Rough figures, taken from calculations and perturbed at random

Task: estimate the approximate HSE06 result for the B_Ga substitutional defect paired with a vacant Ga site at nearest-neighbour distance in wurtzite GaN (remark: B_Ga–v_Ga can rearrange into a lower defect).
Answer: E_C − ε(+1/0) 1.87 eV

Task: estimate the approximate HSE06 result for substitutional F on the O sublattice next to N on the O site in zircon, ZrSiO4 (remark: the host may rearrange around F_O–N_O(-2)).
Answer: 0/-2 thermodynamic level below the CBM 0.57 eV

Q: What does approximate HSE06 give for the Sn_In substitutional defect directly beside a single Zn vacancy in crystalline InGaZnO4, with Ga and Zn ordered in rows (remark: the host may rearrange around Sn_In–v_Zn(+1); Sn_In–v_Zn can rearrange into a lower defect)?
A: The transition level below conduction band (+1/-1) is 2.29 eV.

Q: What does approximate HSE06 give for the B_C-B_Si complex in 4H-SiC?
A: The 0/-1 level below the conduction band minimum is 2.23 eV.

Task: estimate the approximate HSE06 result for N replacing an O atom in α-quartz GeO2 (P3121).
Answer: ε(+1/0) measured down from the conduction band edge 3.85 eV